ML-r²SCAN+rVV10 predicts that cubic Ge (110) grown on hexagonal WN (10-10) (remark: this method failed a lab check) has a work of interfacial separation of 1.11 J m-2.